compound  symmetry  system  method  ionization energy [eV]
CsAsSe2(10-2) surface  P21/c  from the bulk band edges  ML-HSE06 hybrid DFT  4.66